GeAs2Se [Pmc21] by ML-r2SCAN+rVV10 => modulus of elasticity in shear 18.2 GPa
Ce2Zn9Ni9Pd4 [I41/amd] by ML-r2SCAN meta-GGA => bulk modulus 141 GPa
NaRbIn2Se4 [C2/m], (001) surface by ML-r2SCAN+rVV10 => specific surface energy 0.37 J m⁻²
CsYSiS4 [P212121], F on S's site by ML-r2SCAN+rVV10 with HSE06 band edges (remark: further charges may be stable) => charge-state transition level (0/−1) referenced to the VBM 3.02 eV
K2PbZrTe4 [Cm] by ML-HSE06 hybrid DFT => predicted energy band gap 1.09 eV
P-3m1 TiSe2(0001) on I4/mmm Ca2ZnN2(110) by ML-r2SCAN+rVV10 (remark: this method failed a lab check) => ideal work of separation 0.64 J m⁻²
film of Pd2Si(10-10) [P-62m] on K2Se3(110) [Cmc21], coincidence cell 3 by ML-r2SCAN+rVV10 with HSE06 band edges (remark: this method failed a lab check) => Schottky barrier Φ_n 0.73 eV
Hf5Sb3As [P63/mcm] by ML-r2SCAN meta-GGA => Drude plasma energy ħΩ_p 3.29 eV
BaV2WO6 [P-62m], oxygen vacancy migration, ion charge: -2, path: the easiest by ML-r2SCAN on a learned potential's paths => barrier height for migration 1.21 eV
YTm7W4O24 [Pca21] by ML-HSE06 hybrid DFT => high-frequency dielectric constant 4.26
Cu with Au in solid solution (900 K) by ML-r2SCAN meta-GGA => free energy of solute segregation to grain boundaries -0.32 eV
amorphous SiO2/HfO2 with an oxide layer of 75% Ta and 25% Mg by ML-r2SCAN meta-GGA (remark: a learned potential made the glass; this method failed a lab check; the HfO2 is largely crystalline) => threshold voltage shift ΔV_th -0.155 V
interface of BiScO3 with K0.5Na0.5NbO3, pseudomorphic on SrSnO3(001) by an ML model of a dielectric-dependent hybrid + SOC (remark: this method failed a lab check) => valence band discontinuity ΔE_v (positive if higher in BiScO3) 0.49 eV
Li3AlGe2O7 [C2/c] by ML-r2SCAN meta-GGA => effective mass of electrons 0.50 mₑ
ordered In0.5Ga0.5S [R3m], O_S, in the growth limit that most favours this defect by ML-r2SCAN+rVV10 with HSE06 band edges (remark: further charges may be stable) => defect formation enthalpy with the Fermi energy at midgap 0.57 eV
film of Cr(100) [Im-3m] on Rb2Te(111) [Fm-3m], coincidence cell 3 by ML-r2SCAN+rVV10 with HSE06 band edges (remark: this method failed a lab check) => Schottky barrier Φ_n 0.08 eV